# Neural-network predictions for materials that may not exist (not first-principles results)

Calculations on paired Cr-on-Si and Si-on-Cr antisites in trichromium silicide (space group P2₁/m) (charge: 0) with ML-DFT-r2SCAN yield an energy cost of swapping two nearby atoms of 2.03 eV.
Calculations on Ga₅CaNa₃O₁₀ (space group R3m) with ML-DFT-r2SCAN yield an average electron effective mass of 0.36 mₑ.
With ML-r2SCAN+rVV10, we obtain for LiCuIn2Te4 (space group I-42m) a κL (avg., isotopically pure, 300 K, r2SCAN-BTE) of 6.0 W/(m K).
With ML-DFT-r2SCAN, we obtain for Pd3Pb on CdZnTe2(110) a γ_int of 0.50 J m-2.
Calculations on a Sb self-interstitial in La₃SbO₃ (space group C2/m) (at the chemical potential limit most favorable to the defect) with ML-r2SCAN with HSE06 band edges (remark: further charges may be stable) yield an energy of defect formation with the Fermi level at the gap centre of 2.00 eV.
Calculations on glassy Ge₁₉Hf₇.₉W₄.₈O₆₈.₃ with ML-r2SCAN+rVV10 (remark: a learned potential made the glass) yield a Young's modulus E of 55 GPa.
With ML-r2SCAN+rVV10, we obtain for MgAl₂O₄(100) (Fd-3m) with an Ar(100) (Fm-3m) overlayer, fit 3 (remark: this method failed a lab check) an ideal work of separation of 0.23 J m-2.
With ML-PBEsol + SOC, we obtain for Ni₅MnHf₂Sb₄ (space group P1) an intrinsic resistivity at 300 K of 62 μΩ·cm.
Calculations on AlIn₄Li₂As₃Se₄ (space group C2) with ML-r2SCAN+rVV10 yield a κL (avg., isotopically pure, 300 K, r2SCAN-BTE) of 6.6 W/(m K).
With ML-DFT-r2SCAN, we obtain for K3Lu3Ti3Bi4O18 (space group P-1) an average electron effective mass of 1.43 mₑ.
With ML-DFT-r2SCAN, we obtain for CeBiBeO2 (space group I4mm) a ΔEf of -2.45 eV/atom.
With ML-r2SCAN+rVV10, we obtain for TlAg₂SbS₄ (space group I-42m) a bulk modulus B0 of 39.3 GPa.